compound; symmetry; theory; phonon-limited resistivity at 300 K [μΩ cm]
Fe3CuAl6; P42/mnm; ML-DFT (r2SCAN); 51